Formula  Space group  Method  Result
LiAgGa2Se4  I-4  ML-r2SCAN  electron band mass 0.182 m_e
Mo₃NiAs₄  Pm  ML-r2SCAN  plasma frequency 2.40 eV